Crystal	Space group	Method	Predicted band gap [eV]
Sr₂Ge₄Te₃Se₇	Ima2	ML-G0W0 with spin-orbit coupling	1.66
WSnCr₂O₈	Cmmm	ML-HSE06	2.56
Bi₅Y₃S₁₂	Ia-3d	ML-HSE06	2.16
RbNi2InO8	R-3	ML-HSE06	2.81
Ba₅O₁₄P₃	P6₃/m	ML-HSE06	1.70
FeTiB₂O₆	P2/c	ML-HSE06	2.14
CuLuBaSe₃	Cmcm	ML-HSE06	1.77
K2Ba3Te4	C2/c	ML-G0W0 with spin-orbit coupling	3.28
CdBa₂Cs₂SiAs₄	P2₁	ML-HSE06+D3	1.45
Sr3NiInO6	C2/c	ML-HSE06	2.32
HfY₃Rb₃S₈	R-3m	ML-HSE06	2.96
Pb₂IrTi₂	I4/mmm	ML-HSE06	0.00
LiF (lithium fluoride)	F-43m	ML-HSE06	9.97
AlHTe	P3m1	ML-HSE06	2.62
Cs₇At₂H₃S₄Cl₃	P-1	ML-HSE06	2.80
Zn₇Rb₅K₈Se₇F₁₃	Pc	ML-HSE06	3.10